Surrogate-model predictions

* monoclinic HfO2 [P21/c], interstitial Fe next to interstitial Mn: ML-HSE (remark: shallow levels aren't counted) E(3-/2-) - E_VBM 5.62 eV
* ZrSiO4 [No. 141], lithium-hafnium pair (Li_Si–Hf_Zr): ML-HSE (remark: shallow levels aren't counted) E(3-/2-) - E_VBM 2.34 eV
* zincblende SiC, lithium-aluminum pair (Li_i–Al_C): surrogate HSE (remark: shallow levels aren't counted) E(0/+) - E_VBM 0.93 eV
* Si-I, lithium-aluminum pair (Li_Si–Al_Si): surrogate HSE (remark: shallow levels aren't counted) E(2-/-) - E_VBM 0.92 eV
* sinoite (Si2N2O), antimony-phosphorus pair (Sb_Si–P_Si): ML-HSE (remark: shallow levels aren't counted) E(2-/0) - E_VBM 5.12 eV
* monoclinic ZrO2, oxygen-selenium pair (O_i–Se_O): surrogate HSE (remark: shallow levels aren't counted) E(2+/4+) - E_VBM 0.95 eV
* HfZrO4 [No. 7], oxygen-beryllium pair (O_i–Be_i), ordered alloy: ML-predicted HSE (remark: shallow levels aren't counted) E(4-/2-) - E_VBM 5.47 eV
* corundum (Al2O3), iron-chlorine pair (Fe_i–Cl_i): ML-HSE (remark: shallow levels aren't counted) E(0/+) - E_VBM 4.29 eV